# Predictions of a model fitted to DFT for materials that may not exist

KLaS2(10-14) covered by MgI2(0001) | ML-r2SCAN+rVV10 (remark: this method failed a lab check) | work of separation 0.23 J/m²
Ibam SiS2(010) on F-43m InP(110) | ML-r2SCAN+rVV10 (remark: this method failed a lab check) | work of separation 0.19 J/m²